Machine-learning estimates for known or invented materials (not simulated directly):

Task: estimate the ML-DFT-r2SCAN result for ScBe2Ge (space group P6_3/mmc, No. 194).
Answer: bare plasma frequency ω_pl 4.52 eV

Q: What does ML-DFT-r2SCAN give for Sc3MgC (space group Pm-3m)?
A: The bare plasma frequency ω_pl is 1.90 eV.

Task: estimate the ML-DFT-r2SCAN result for La2Co11Sn6Ge3 (space group P4/mnc, No. 128).
Answer: bare plasma frequency ω_pl 2.16 eV

Task: estimate the ML-DFT-r2SCAN result for Hf8RuTe6 (space group Pmmn).
Answer: bare plasma frequency ω_pl 2.35 eV

Task: estimate the ML-r2SCAN+rVV10, from the Fermi surface result for CdMg (space group P4/nmm, No. 129).
Answer: ⟨ħω_p⟩ 7.72 eV

Task: estimate the ML-DFT-r2SCAN result for PdIn6Ge2 (space group P-62m, No. 189).
Answer: bare plasma frequency ω_pl 5.72 eV

Task: estimate the ML-DFT-r2SCAN result for BaCaSn2Sb4 (space group Cm, No. 8).
Answer: bare plasma frequency ω_pl 1.41 eV

Q: What does ML-DFT-r2SCAN give for Mg4Ag3Sn5 (space group P-1, No. 2)?
A: The bare plasma frequency ω_pl is 5.33 eV.

Task: estimate the ML-DFT-r2SCAN result for Ni12AlB5 (space group Immm, No. 71).
Answer: bare plasma frequency ω_pl 2.72 eV

Q: What does ML-DFT-r2SCAN give for Mg2Ga2CuIr2 (space group C2/m, No. 12)?
A: The bare plasma frequency ω_pl is 4.74 eV.

Q: What does ML-DFT-r2SCAN give for ZnCo3B2 (space group P6/mmm, No. 191)?
A: The bare plasma frequency ω_pl is 3.62 eV.

Q: What does ML-DFT-r2SCAN give for Ca5P (space group C2/m, No. 12)?
A: The bare plasma frequency ω_pl is 2.34 eV.

Task: estimate the ML-DFT-r2SCAN result for Ca2Ni3PtSn4 (space group P-4m2, No. 115).
Answer: bare plasma frequency ω_pl 4.75 eV

Task: estimate the ML-DFT-r2SCAN result for Zn2CoSn (space group C2, No. 5).
Answer: bare plasma frequency ω_pl 2.85 eV

Q: What does ML-DFT-r2SCAN give for Mg15Zn5Ga3Si (space group Cmmm, No. 65)?
A: The bare plasma frequency ω_pl is 4.50 eV.

Task: estimate the ML-DFT-r2SCAN result for NbInZnPt (space group Pmmm, No. 47).
Answer: bare plasma frequency ω_pl 4.77 eV

Q: What does ML-r2SCAN+rVV10 give for Er4GeSe3 (space group Cmmm, No. 65)?
A: The bare plasma frequency ω_pl is 4.44 eV.

Q: What does ML-DFT-r2SCAN give for Nb6RhPt (space group Pm-3, No. 200)?
A: The bare plasma frequency ω_pl is 3.13 eV.

Task: estimate the ML-DFT-r2SCAN result for HfNiIrRu (space group Cmcm, No. 63).
Answer: bare plasma frequency ω_pl 4.67 eV

Q: What does ML-DFT-r2SCAN give for Pd5PtSn2 (space group Pbam)?
A: The bare plasma frequency ω_pl is 2.23 eV.

Task: estimate the ML-DFT-r2SCAN result for Ir2PZn3 (space group P-3m1, No. 164).
Answer: bare plasma frequency ω_pl 4.76 eV

Q: What does ML-DFT-r2SCAN give for HgSbAs (space group I2_12_12_1, No. 24)?
A: The bare plasma frequency ω_pl is 2.04 eV.

Q: What does ML-DFT-r2SCAN give for W3Pd (space group Fm-3m, No. 225)?
A: The bare plasma frequency ω_pl is 5.67 eV.

Q: What does ML-DFT-r2SCAN give for LaYCo (space group P21/m)?
A: The bare plasma frequency ω_pl is 2.37 eV.